ML-r²SCAN+rVV10 predicts that I41/a CaWO4(001) with a P63/mmc Ru(0001) overlayer (remark: this method failed a lab check) has a separation work of 0.99 J/m^2.